| Formula | Symmetry | Functional | Remark | Result |
|---|---|---|---|---|
| Cmcm HfSi2(010) on Fm-3m CsF(100), fit 2 | - | ML-r2SCAN+rVV10 with HSE06 band edges | this method failed a lab check | electron barrier 1.04 eV |
| CaIn2O4 (calcium indate) | P42nm | ML-r2SCANh | without LO-TO splitting | highest zone-center phonon 636 cm⁻¹ |